crystal  symmetry  functional  estimated band gap [eV]
Cd3 Cu3 In5  R-3c  ML-HSE06  0.00
Sn3BiSbF12  Pmn21  ML-HSE06  4.67
In4Ge8Bi3Te14As5  P-3m1  ML-HSE06  0.22
Rb3Y3PaSe8  R-3m  ML-HSE06  2.06
F6 Mn1 Sr1  P-31c  ML-HSE06  5.65
Ba2PuB6O12  R-3  ML-HSE06  1.32
Ag1 Br6 K2 Mn1  P2<sub>1</sub>/c  ML-HSE06  0.00
Br2 Cs1 Cu1  C2/c  ML-HSE06  3.76
Li4 Po1 S4  P-1  ML-HSE06  2.39
Cd1 Cu17 S36  P-3m1  ML-HSE06+D3  0.00
Hf2 Na2 Se6 Sn1  R3  ML-G0W0 with spin-orbit coupling  1.78
N4 Nb3 Ti3  P1  ML-HSE06  0.00